Estimated by a model fitted to DFT

1. monoclinic HfO2 (#14), (B_Hf + O_i) complex: estimated HSE06 hybrid DFT (remark: shallow levels aren't counted) transition level below conduction band (+1/0) 4.37 eV
2. monoclinic ZrO2, (C_Zr + V_O) complex: estimated HSE06 hybrid DFT (remark: shallow levels aren't counted) transition level below conduction band (0/-1) 1.06 eV
3. GaN, (As_N + F_i) complex: surrogate HSE06 hybrid DFT (remark: shallow levels aren't counted) transition level below conduction band (+2/+1) 2.59 eV